Estimated by a model fitted to DFT

Task: estimate the ML-predicted HSE06 result for the Ta_Zr-Mg_Zr complex in ordered Hf0.5Zr0.5O2 in Pc (an ordered alloy).
Answer: pair binding energy for Mg_Zr′′ + Ta_Zr′′′ ⇌ (Mg_Zr–Ta_Zr)′′′′′ (isolated defects minus complex) -0.64 eV

Task: estimate the ML-HSE06 result for Zn on Si's site next to interstitial H in β-Si3N4 in P63/m.
Answer: pair binding energy for neutral pair from neutral constituents (isolated defects minus complex) 4.58 eV

Task: estimate the surrogate HSE06 result for the Hf_Si-C_O complex in sinoite (disilicon dinitride oxide).
Answer: pair binding energy for C_O^• + Hf_Si^× ⇌ (C_O–Hf_Si)^• (isolated defects minus complex) 0.29 eV

Q: What does surrogate HSE06 give for the Be_i-v_O complex in MgO (magnesia)?
A: The pair binding energy for neutral pair from neutral constituents (isolated defects minus complex) is 1.1 eV.